Approximate values: calculated results with some random noise added.

We consider chlorine interstitial migration in Ga₂O₃ (gallium oxide) (C2/m, No. 12, β-phase, 1- charge state), for which the approximate DFT-HSE06 migration barrier (along [0 1 0]) is 0.0 eV.
Note on a pair made of nitrogen at the oxygen position and zinc at the tin position in rutile SnO₂: transition level above valence band (+2/0) with approximate PBE0 is 2.41 eV.
Using approximate DFT-r2SCAN, we find that the solute-vacancy binding energy (positive if they attract) for diffusion of the Cu_Nb-V_Nb complex in Nb (Im3̄m, No. 229, bcc) is 0.4 eV.
We consider the Ag(Re) alloy at 500 K, for which the approximate DFT-r2SCAN free energy of segregation to grain boundaries is about -0.02 eV.
For antimony interstitial migration in Si₂N₂O (Cmc2₁, No. 36, orthorhombic, 1- charge state), approximate DFT-r2SCAN gives the migration barrier (along [0 0 1]) as 1.24 eV.
If approximate DFT-HSE06 is used for C migration by the interstitial mechanism in La2O3 (P-3m1, hexagonal, charge +4) (remark: The lowest form's or the saddle's largest moves, in the smaller cell and then in HSE06, add up to over 0.8 Å, so HSE06's value is less sure), the resulting migration barrier (within the (0 0 1) plane) is about 1.6 eV.
Approximate r2SCAN+rVV10 predicts the work of separation for Zn(0001) in contact with CaF₂(110) (remark: this method failed a lab check: a work of adhesion's change between two substrates) to be 0.2 J/m².
With exchange and correlation described by approximate r2SCAN+rVV10, the work of separation for CoSi₂(110) [Fm3̄m] deposited on NiB(111) [Cmcm] is about 3.28 J/m².
Approximate r2SCAN+rVV10 with HSE06 band edges | the 2D heterostructure ZrSSe/WTeS (remark: this method failed a lab check: barrier for holes) | hole barrier from the lower sheet into the upper | 0.32 eV
Approximate PBE0 predicts the binding energy (positive if they attract) (C_O(-2) + Ga_Si(-1) → C_O–Ga_Si(-3)) for a pair made of carbon at the oxygen position and gallium at the silicon position in quartz (SiO₂) (P3₂21, No. 154) (remark: C_O–Ga_Si(-3) may not be converged; C_O–Ga_Si can rearrange into a lower defect) to be -1.7 eV.
Note on a pair made of carbon at the oxygen position and silicon at the hafnium position in HfZrO₄ (hafnium zirconium oxide) (Pc, No. 7, chemically ordered alloy): binding energy (positive if they attract) (between neutral defects) with approximate DFT-HSE06 is 1.40 eV.
We report the approximate r2SCAN (VASP, relaxed, spin orbit: False) segregation energy from the bulk for In for Si in plane 2 (site 2, with 4 Si as neighbours) at a contact of amorphous Ti0.33Si0.67 on Si, sample 4 as about -0.54 eV.
The work of separation obtained with approximate r2SCAN+rVV10 for LiZn(100) [Fd3̄m] deposited on Nb₄O₅(101) [P4₂/nmc] is about 1.5 J/m².
The approximate PBE0 transition level above valence band (-1/-3) for a pair made of lanthanum at the hafnium position and magnesium at the hafnium position in ferroelectric orthorhombic HfO₂ is about 2.18 eV.
